- two-layer ThLaTe6 slab: ML-r2SCAN+rVV10 (remark: this method failed a lab check) W_sep 0.36 J/m^2
- bilayer CrSCl: ML-r2SCAN+rVV10 (remark: this method failed a lab check) W_sep 0.24 J/m^2
- two-layer TiSe slab: ML-r2SCAN+rVV10 (remark: this method failed a lab check) W_sep 0.44 J/m^2
- bilayer La2Te3: ML-r2SCAN+rVV10 (remark: this method failed a lab check) W_sep 0.28 J/m^2
- two-layer Y3Ni4 slab: ML-r2SCAN+rVV10 (remark: this method failed a lab check) W_sep 0.38 J/m^2
- bilayer RuSe: ML-r2SCAN+rVV10 (remark: this method failed a lab check) W_sep 0.45 J/m^2
- two-layer PuHfTe4 slab: ML-r2SCAN+rVV10 (remark: this method failed a lab check) W_sep 0.32 J/m^2
- two-layer Co2TlS3 slab: ML-r2SCAN+rVV10 (remark: this method failed a lab check) W_sep 0.38 J/m^2
- two-layer AlOBr slab: ML-r2SCAN+rVV10 (remark: this method failed a lab check) W_sep 0.22 J/m^2
- two-layer LuHCl slab: ML-r2SCAN+rVV10 (remark: this method failed a lab check) W_sep 0.24 J/m^2
- bilayer BaCl2(H2O)2: ML-r2SCAN+rVV10 (remark: this method failed a lab check) W_sep 0.55 J/m^2
- two-layer CaMgGa2Se6 slab: ML-r2SCAN+rVV10 (remark: this method failed a lab check) W_sep 0.28 J/m^2